Calculated results with some random noise added

At the approximate HSE06 level, C on O's site next to Ca on Hf's site in monoclinic HfO2 [P21/c] shows an E(3-/4-) - E_VBM of 3.52 eV.